Values estimated by a neural network

We ran ML-r²SCAN on BaPd4SbIn2 in P4/mmm and found that its ħω_p is 4.72 eV.
We ran ML-r²SCAN on non-crystalline Hf0.45Zr0.28Ge0.27Ox (remark: a learned potential made the glass) and found that its static dielectric constant is 16.5.
When a Nb (110) coating on LaGaO3 (120) is calculated with ML-r2SCAN+rVV10 with HSE06 band edges, the Schottky barrier Φn is 1.74 eV.
When In0.625Al0.1875Ga0.1875As/GaAs0.4375Sb0.5625 on InP(001) is calculated with ML-HSE06 + SOC (remark: this method failed a lab check), the CBM of the second layer relative to the first layer is 0.37 eV.
We ran ML-r2SCAN+rVV10 on bilayer TaSiSe3 (remark: this method failed a lab check) and found that its interlayer separation energy is 0.311 J/m^2.
We ran ML-r2SCAN+rVV10 on Bi2SiSe5 in P21/c and found that its hole effective mass mh* is 1.25 m_e.
We ran ML-r2SCAN+rVV10 on amorphous Si92Ca5Al3 oxide (remark: a learned potential made the glass) and found that its formation energy per atom (E_form) is -3.00 eV atom⁻¹.
When hexagonal Li2AuGaSe4 in No. 187 is calculated with ML-r²SCAN, the modulus of rigidity (G) is 13.7 GPa.
When beryllium diffusion via vacancies in hexagonal Y6BeC5 in No. 193 (path: the easiest) is calculated with ML-r2SCAN on a learned potential's paths, the migration barrier Em is 1.88 eV.
We ran ML-r2SCAN+rVV10 with HSE06 band edges on the Cmcm HfSi2 (021)/Cmcm InVO4 (001) interface, coincidence cell 2 (remark: this method failed a lab check) and found that its Schottky barrier Φn is 0.98 eV.
We ran ML-r²SCAN on tetragonal GeF4 in No. 88 and found that its hole effective mass mh* is 13.7 m_e.
When the C2/m Y2Si2O7 (110)/I-42d AgAlTe2 (101) interface is calculated with ML-r2SCAN+rVV10 (remark: this method failed a lab check), the work of interfacial separation is 0.68 J/m^2.
When the P63/mmc V2GaC (0001)/Fm-3m AgBr (100) interface is calculated with ML-r2SCAN+rVV10 with HSE06 band edges (remark: this method failed a lab check), the Schottky barrier Φn is 0.26 eV.
We ran ML-r2SCAN+U+rVV10 on monoclinic CrF4 in No. 14 and found that its formation energy per atom is -2.59 eV atom⁻¹.
When the Cmcm FeAl6 (100)/P-3m1 BaMg2As2 (0001) interface is calculated with ML-r2SCAN+rVV10 (remark: this method failed a lab check), the work of interfacial separation is 1.25 J/m^2.
When the H impurity in Rh at T = 600 K is calculated with ML-r²SCAN, the segregation free energy at grain boundaries (ΔF_seg) is -0.38 eV.
When cubic LiBrO3 in No. 198 is calculated with ML-r²SCAN, the hole effective mass mh* is 8.4 m_e.
We ran ML-r2SCAN+U on monoclinic Li4Y3VO8 in No. 5 and found that its incompressibility is 106 GPa.
We ran ML-r²SCAN on the (101) tetragonal Ag8Mg16InGa7Te32 surface in No. 121 and found that its γ_surf is 0.37 J/m^2.
When a missing gold atom in rhombohedral AuTaF6 in No. 148 is calculated with ML-DD-RSH-CAM (remark: further charges may be stable), the E(0/-1) - E_VBM is 2.17 eV.
We ran ML-r2SCAN with HSE06 band edges on the Mn5Si3/6H-SiC (000-1) interface (remark: this method failed a lab check) and found that its Schottky barrier Φn is 1.21 eV.
We ran ML-r²SCAN on cubic CaAg3Rh4O12 in No. 204 and found that its incompressibility is 208 GPa.
When tetragonal Cd3Te2Br2 in No. 137 is calculated with ML-r2SCAN+rVV10, the formation energy per atom is -0.67 eV atom⁻¹.
We ran ML-DD-RSH-CAM on substitutional cobalt on the zinc site in kesterite Ag2ZnSiSe4 (remark: further charges may be stable) and found that its E(+1/0) - E_VBM is 0.23 eV.